Approximate values: calculated results with some random noise added.

Turning to the Li_i–Pt_Si center in elemental silicon, the approximate HSE06 E_bind (neutral defects, energy cost of separating the pair) amounts to about 0.5 eV.
We consider the V_N–V_B center in h-boron nitride (P6_3/mmc) (remark: v_B can rearrange into a lower defect), for which the approximate HSE06 E_bind (neutral defects, energy cost of separating the pair) is about 6.3 eV.
Approximate HSE06 E_bind (neutral defects, energy cost of separating the pair) for the F_O–F_O center in α-beryllia: about 2.7 eV.
With exchange and correlation described by approximate HSE06, the E_bind (neutral defects, energy cost of separating the pair) for the Se_As–As_Ga center in gallium(III) arsenide is 0.07 eV.
In this work, the E_bind (neutral defects, energy cost of separating the pair) for the H_i–Sr_La center in A-type lanthanum(III) oxide at the approximate HSE06 level is 4.89 eV.
Entry for the F_O–Ca_Al center in α-aluminium oxide (R-3c): approximate HSE06 E_bind (neutral defects, energy cost of separating the pair) = about 7.94 eV.
For F on O's site next to a vacancy of Zr in ZrSiO4 (I41/amd) (remark: the host may rearrange around v_Zr(0)), the E_bind (neutral defects, energy cost of separating the pair) expected from approximate HSE06 is 5.9 eV.
In approximate HSE06, the E_bind (neutral defects, energy cost of separating the pair) associated with Na on Cd's site next to a vacancy of Cd in zinc-blende CdTe (F-43m) is 0.84 eV.
Applied to La on Hf's site next to a vacancy of O in HfSiO4 (I41/amd), approximate HSE06 gives the E_bind (neutral defects, energy cost of separating the pair) as 4.10 eV.
For Be on B's site next to a vacancy of N in h-BN (P63/mmc), the approximate HSE06 E_bind (neutral defects, energy cost of separating the pair) is 5.20 eV.
If you need the E_bind (neutral defects, energy cost of separating the pair) for the Na_Zn–Cl_S center in cubic zinc(II) sulfide, approximate HSE06 gives about 3.92 eV.
Note on Ge on Si's site next to interstitial C in 4H-SiC (P63mc): E_bind (neutral defects, energy cost of separating the pair) with approximate HSE06 is -0.22 eV.
If you need the E_bind (neutral defects, energy cost of separating the pair) for La on Sr's site next to interstitial H in tetragonal SrTiO3 (I4/mcm) (remark: sensitive to the host's soft mode; the perfect host can distort, which the reference lacks), approximate HSE06 gives about -0.01 eV.
For F on N's site next to Ge on Ga's site in wurtzite GaN (P63mc), the approximate HSE06 E_bind (neutral defects, energy cost of separating the pair) is 0.83 eV.
